Machine-learning estimates, not calculations

1. Ba$_3$As$_2$O$_8$ (01$\bar{1}$2) deposited on BiTaO$_4$ (010): ML-r2SCAN+rVV10 work of separation (WoS) 0.79 J m-2
2. Pt$_3$Si (11$\bar{1}$) deposited on ThRh$_3$ (100): ML-r2SCAN+rVV10 work of separation (WoS) 3.96 J m-2
3. TiN (100) deposited on NdMg$_2$ (110): ML-r2SCAN+rVV10 work of separation (WoS) 1.59 J m-2
4. V (110) deposited on orthorhombic perovskite-type NaTaO$_3$ (001): ML-r2SCAN+rVV10 (remark: this method failed a lab check: a work of adhesion's change between two substrates) interfacial cleavage energy 2.46 J m-2